These calculated values have been blurred a little, so none is exact

| crystal | symmetry | system | functional | association energy (E_F at midgap, energy cost of separating the pair) [eV] |
|---|---|---|---|---|
| monoclinic HfO2 | P21/c | Al–La complex (Al_Hf–La_Hf) | approximate HSE06 | 0.24 |